Approximate values: calculated results with some random noise added.

As for interstitial Zr (Zr_i) diffusion in zircon-type HfSiO4 (I41/amd, +2 charge state), the migration energy along [0 0 1] with approximate r²SCAN comes out at about 0.55 eV.
Turning to the B–F complex (BC–FC) in 4H-SiC (P63mc), the approximate HSE (0/2+) level's depth below the conduction band minimum amounts to 1.5 eV.
Q: What is the approximate HSE E_b (isolated defects minus complex) for neutral pair from neutral constituents for the Al–Si complex (AlSi–SiN) in β-Si3N4? A: about 3.21 eV.
System: the In0.25Ga0.75As/GaAs(001) heterojunction with an interfacial N_As defect (1.56×10¹⁴ per cm²); functional: approximate r²SCAN; interfacial segregation energy relative to bulk In0.25Ga0.75As: -0.09 eV.
Modelling the C–Ti complex (CO–TiGa) in beta-Ga2O3 (remark: C_O–Ti_Ga(+6) has rearranged away from the named sites; C_O–Ti_Ga(+6) may not be converged; the host may rearrange around C_O–Ti_Ga(+6); C_O(+5) may not be converged) with approximate HSE, one finds that the E_b (isolated defects minus complex) for Fermi level at the host's own trapped hole's level is -1.4 eV.
We consider C on O's site next to Nb on Zr's site in monoclinic ZrO2 (P21/c) (remark: the host may rearrange around C_O–Nb_Zr(+5); C_O–Nb_Zr(+5) may not be converged; the host may rearrange around C_O(+4)), for which the approximate r²SCAN E_b (isolated defects minus complex) for C_O^{••••} + Nb_Zr^{•} ⇌ (C_O-Nb_Zr)^{•••••} is about -0.20 eV.
For N replacing Ge or Si at the interface between Si0.5Ge0.5 and the Si(110) substrate (1.19×10¹⁴ per cm²) (remark: another sort of site lies lower; the alloy is an ordered stand-in), approximate r²SCAN gives the impurity energy in bulk Si0.5Ge0.5 relative to bulk silicon as about -0.1 eV.
The approximate HSE data give the interface segregation energy E_seg with respect to bulk Si for interstitial hydrogen at the interface of silicon grown on (001)-oriented Si0.75Ge0.25 (1.66×10¹⁴ per cm²) (remark: the alloy is an ordered stand-in) as about 0.01 eV.
For Hf on Al's site next to La on Al's site in alpha-Al2O3 (R-3c), the (-/0) level's depth below the conduction band minimum expected from approximate HSE is 0.80 eV.
What does approximate r²SCAN give for the activation energy of diffusion of the Cu–vacancy pair moving on the Ti sublattice in hcp Ti (P63/mmc)? 3.0 eV.
For interstitial Sb (Sb_i) diffusion in bulk 2H-WS2 (P63/mmc, neutral, unpaired electrons: 1) (remark: r2SCAN's barrier changed by -0.34 eV from the smaller supercell to the larger, so it may not be converged in the cell's size), approximate HSE gives the migration barrier in the (0 0 1) plane as about 0.7 eV.
Going by approximate r²SCAN, the unrelaxed work of separation for crystalline MoVN2 on a-ZrO2 (remark: a learned potential made the glass) should be about 2.58 J/m^2.
With the approximate r²SCAN functional, the energy for Ge-site substitution in the second atomic layer of Ge with respect to the main interfacial site for Cu as an interstitial at the interface of Ge on Si(001) (1.69×10¹⁴ per cm²) (remark: another sort of site lies lower) works out to about -0.4 eV.
For interstitial Cu at the Al0.25Ga0.75As/GaAs(001) interface (1.56×10¹⁴ per cm²), the ΔE (interstitial in GaAs interior minus main interface site) expected from approximate HSE is about 0.09 eV.
For the Si–Y complex (SiHf–YHf) in HfO2 (Pca21), approximate HSE gives the E_b (isolated defects minus complex) for E_F at the CBM as -0.49 eV.
When Ir3Mo on amorphous HfSiO4 (remark: a learned potential made the glass; doubtful) is treated with approximate r2SCAN with HSE06 band edges, the Schottky barrier Φ_p is about 4.29 eV.
